BPSeS₂O (space group C2) by ML-r2SCAN+rVV10 and r2SCAN => average ħω_LO 70.6 meV
TmV₂Cu₇Se₁₀ (space group Pmn2₁) by ML-r2SCAN+rVV10 and r2SCAN => average ħω_LO 18.0 meV